Estimated by a model fitted to DFT

film of cubic AlAs (110) on cubic Li2Te (110) by surrogate r2SCAN+rVV10 → ideal work of separation 0.3 J/m2
film of hexagonal YbSi2 (11-21) on orthorhombic SiS2 (010) by surrogate r2SCAN+rVV10 (remark: this method failed a lab check: work of separation) → ideal work of separation 0.5 J/m2
film of orthorhombic Mo2C (010) on cubic LuMg (111) by surrogate r2SCAN+rVV10 → ideal work of separation 4 J/m2
film of hexagonal Ti5Si3 (10-10) on trigonal Nd2O3 (0001) by surrogate r2SCAN+rVV10 (remark: this method failed a lab check: work of separation) → ideal work of separation 2.1 J/m2
film of cubic PrH2 (110) on cubic VRh3 (100) by surrogate r2SCAN+rVV10 → ideal work of separation 3 J/m2
film of cubic Cu (111) on cubic HfC (100) by surrogate r2SCAN+rVV10 → ideal work of separation 2.4 J/m2
film of cubic NdPt2 (111) on cubic CdTe (111)B by surrogate r2SCAN+rVV10 (remark: this method failed a lab check: work of separation) → ideal work of separation 2 J/m2
film of cubic SrPd2 (100) on cubic TlCl (110) by surrogate r2SCAN+rVV10 (remark: this method failed a lab check: work of separation) → ideal work of separation 1.2 J/m2
film of monoclinic Nb6C5 (11-1) on hexagonal MoTe2 (0001) by surrogate r2SCAN+rVV10 (remark: this method failed a lab check: work of separation) → ideal work of separation 1.3 J/m2
film of orthorhombic AuSn4 (001) on tetragonal WSi2 (101) by surrogate r2SCAN+rVV10 → ideal work of separation 1.5 J/m2
film of trigonal BaMg2Bi2 (0001) on cubic CsPbBr3 (100) by surrogate r2SCAN+rVV10 → ideal work of separation 0.6 J/m2
Im-3m Mo(100) on P-31m CdAs2O6(10-10) by surrogate r2SCAN+rVV10 (remark: this method failed a lab check: work of separation) → ideal work of separation 4.4 J/m2
Ta-terminated TaB2 (0001)/Sc (0001) interface by surrogate r2SCAN+rVV10 (remark: this method has passed no lab check, and failed one on pairs that react) → ideal work of separation 3.7 J/m2
R-3m HgIn(10-14) on Pm-3m CsBr(110) by surrogate r2SCAN+rVV10 (remark: this method failed a lab check: work of separation) → ideal work of separation 0.3 J/m2
V(110) on Ta2C(01−11) (anti-CdI2 structure) by surrogate r2SCAN+rVV10 (remark: this method has passed no lab check, and failed one on pairs that react) → ideal work of separation 4.8 J/m2
film of cubic Ge (111) on tetragonal Ba2HfS4 (001) by surrogate r2SCAN+rVV10 → ideal work of separation 0.8 J/m2